Machine-learning estimates, not calculations

ML-predicted HSE06 hybrid DFT predicts that the complex formed by a copper interstitial defect and substitutional titanium on the hafnium site in o-HfO$_{2}$ (space group Pca2$_{1}$) (remark: shallow levels aren't counted) has a transition level above valence band (+1/0) of 3.43 eV.

ML-predicted HSE06 hybrid DFT gives the complex formed by a nitrogen interstitial defect and a lithium interstitial defect in Si a binding energy (positive if they attract) (Li_i(+1) + N_i(0) → Li_i–N_i(+1)) of 0.68 eV.

estimated r2SCAN meta-GGA gives arsenic diffusing interstitially in θ-Al$_{2}$O$_{3}$ (3+ charge state) a migration barrier of 1.14 eV.

surrogate HSE06 hybrid DFT gives ruthenium diffusing interstitially in monoclinic ZrO$_{2}$ (neutral charge state) a migration barrier of 2.48 eV.